Machine-learning estimates, not calculations

With ML-predicted HSE06, we obtain for mobile interstitial Si carrying total charge -2 in HfZrO4 (ordered ferroelectric) an activation energy for migration of 1 eV.
With ML-r2SCAN, we obtain for the interstitial Ge atom with charge +4 in YF3 (orthorhombic) a migration barrier of 1.92 eV.